Estimates, from a fitted model

Columns: ML-estimated fundamental band gap [eV]; ML-estimated Debye θ [K]; ML-estimated highest zone-center phonon frequency [cm⁻¹]; ML-estimated static dielectric constant; ML-estimated bulk modulus [GPa]
Ag2ZnGeO2Te2 1.3, 171, 673, 12, 40.6
Ba<sub>0.33</sub>Sr<sub>0.67</sub>O 4.9, 362, 313, 21, 85
H3DySi2O7 6.9, 469, 2508, 7.0, 75
NaMnPSe<sub>4</sub> 2.1, 183, 440, 10, 26.2
Cs4H2B8O15 6.2, 270, 2355, 5.5, 29.3
V<sub>0.4</sub>Tm<sub>0.6</sub>O<sub>2</sub> (P4<sub>2</sub>/mnm) 3.2, 410, 891, 13, 135
CaZnGe<sub>1.9</sub>Si<sub>0.1</sub>O<sub>6</sub> 4.8, 452, 912, 10, 104
La2.97Sb0.03CuSnSe7 1.7, 220, 249, 16, 53
Mg<sub>4</sub>Sb<sub>3</sub> 0.73, 229, 249, 27, 37.7
Cu0.86CdIn2.14Se4 1.0, 202, 210, 11, 49.5
Sr<sub>3</sub>Ho<sub>2</sub>P<sub>4</sub>S<sub>16</sub> 3.1, 263, 580, 11, 38.3
Tl<sub>2</sub>CdSiSe<sub>4</sub> 1.7, 148, 419, 22, 26.9
K10Zn4Si4S17 3.9, 241, 579, 7.6, 24.5
Ca<sub>0.9</sub>Sr<sub>0.1</sub>F<sub>2</sub> 11.1, 483, 374, 7.3, 81
Cd0.99Nd0.01CO3 4.8, 390, 1411, 10, 98
CdSiSe<sub>3</sub> 2.4, 202, 506, 12, 38.7
Zn<sub>0.42</sub>Mn<sub>0.58</sub>Ga<sub>2</sub>Se<sub>4</sub> (I-42m) 2.4, 238, 282, 10, 47.6
Ba<sub>2</sub>K<sub>3</sub>PS<sub>6</sub> 3.4, 214, 523, 9, 27.5
Ba<sub>2</sub>ZnS<sub>2.85</sub>O<sub>0.15</sub> 3.2, 254, 378, 13, 49.7
NbFe<sub>2</sub>Si 0.21, 513, 339, 38, 215
RbFeAuSe<sub>3</sub> (P2<sub>1</sub>/c) 1.0, 146, 282, 11, 20.7
Sr2CdBi2 0.22, 163, 145, 19, 35.0
Ba<sub>2</sub>CdRe<sub>0.5</sub>Ta<sub>0.5</sub>O<sub>6</sub> 2.3, 336, 839, 29, 125
Cd0.91Mg0.09Se 2.0, 184, 262, 9, 53
In<sub>0.3</sub>Bi<sub>0.7</sub>SI 1.6, 143, 295, 34, 23.4
Mg<sub>0.81</sub>Mn<sub>0.19</sub>GeP<sub>2</sub> 1.6, 379, 414, 13, 67
RbH2Pd3S3Br 1.8, 183, 1703, 9, 27.5
As<sub>3</sub>Br<sub>7</sub>CN<sub>4</sub> 3.0, 137, 1441, 7.0, 11.0
Na<sub>2</sub>CdGe<sub>2</sub>O<sub>6</sub> (Cc) 3.8, 353, 848, 7.4, 63
GdCo<sub>0.1</sub>Ni<sub>0.9</sub>B<sub>5</sub>O<sub>10</sub> (P2<sub>1</sub>/c) 4.6, 738, 1350, 8, 184
CsIn<sub>5</sub>Hg<sub>4</sub>Se<sub>12</sub> 1.5, 149, 244, 14, 26.3
Ba<sub>1.02</sub>Sr<sub>0.98</sub>ZnWO<sub>6</sub> 3.6, 358, 846, 25, 134